Estimates from a network trained on simulations for known or invented materials (not first-principles results):

[ML-r2SCAN with HSE06 band edges] Si(001) covered by Ni3B, with Au segregation (remark: this method failed a lab check): φ_Bn = 0.61 eV
[ML-r2SCAN with HSE06 band edges] AlP(001) covered by Mo3P (remark: this method failed a lab check): φ_Bn = 0.70 eV
[ML-r2SCAN with HSE06 band edges] SiGe(001) covered by YIr2 (remark: this method failed a lab check): φ_Bn = 0.55 eV
[ML-r2SCAN with HSE06 band edges] Ge(001) covered by MoP (remark: this method failed a lab check): φ_Bn = 0.59 eV
[ML-r2SCAN with HSE06 band edges] GaN(0001) covered by ZrNi3 (remark: this method failed a lab check): φ_Bn = 1.19 eV
[ML-r2SCAN with HSE06 band edges] YC2 on Cd2SeTe(110) (remark: this method failed a lab check): φ_Bn = -0.28 eV
[ML-r2SCAN with HSE06 band edges] AlN(10-10) covered by ScB12 (remark: this method failed a lab check): φ_Bn = 2.33 eV
[ML-r2SCAN with HSE06 band edges] AlGaAs2(110) covered by Ta2C (remark: this method failed a lab check): φ_Bn = 0.58 eV
[ML-r2SCAN with HSE06 band edges] β-Ga2O3(001) covered by Fe3Si (remark: this method failed a lab check): φ_Bn = 0.52 eV
[ML-r2SCAN with HSE06 band edges] GaP(110) covered by Sc3CoC4 (remark: this method failed a lab check): φ_Bn = 1.05 eV
[ML-r2SCAN with HSE06 band edges] Zr3In on GaP(110) (remark: this method failed a lab check): φ_Bn = 1.06 eV
[ML-r2SCAN with HSE06 band edges] GaN(0001) covered by Sc3RuC4 (remark: this method failed a lab check): φ_Bn = 0.85 eV
[ML-r2SCAN with HSE06 band edges] Zr3Ga2 on GaN(0001) (remark: this method failed a lab check): φ_Bn = 0.49 eV
[ML-r2SCAN with HSE06 band edges] Si(001) covered by Sc5Si3, with Se segregation (remark: this method failed a lab check): φ_Bn = 0.18 eV
[ML-r2SCAN with HSE06 band edges] InP(110) covered by YCu5 (remark: this method failed a lab check): φ_Bn = 0.14 eV
[ML-r2SCAN with HSE06 band edges] InP(110) covered by RhO2 (remark: this method failed a lab check): φ_Bn = 0.48 eV
[ML-r2SCAN with HSE06 band edges] InGaAs2(001) covered by PdPb2 (remark: this method failed a lab check): φ_Bn = 0.05 eV
[ML-r2SCAN with HSE06 band edges] BeTe(001) covered by Ca2In (remark: this method failed a lab check): φ_Bn = 0.99 eV
[ML-r2SCAN with HSE06 band edges] ZrIr2 on 4H-SiC(0001) (remark: this method failed a lab check): φ_Bn = 1.49 eV
[ML-r2SCAN with HSE06 band edges] Si(001) covered by ScRh3, with B segregation (remark: this method failed a lab check): φ_Bn = 0.54 eV
[ML-r2SCAN with HSE06 band edges] InAs(001) covered by V2AlC (remark: this method failed a lab check): φ_Bn = -0.48 eV
[ML-r2SCAN with HSE06 band edges] Si(001) covered by PdPb2 (remark: this method failed a lab check): φ_Bn = 0.64 eV
[ML-r2SCAN with HSE06 band edges] VNi3 on AlGaN2(0001) (remark: this method failed a lab check): φ_Bn = 1.64 eV
[ML-r2SCAN with HSE06 band edges] Ga2AsSb(110) covered by Zr2Pd (remark: this method failed a lab check): φ_Bn = 0.04 eV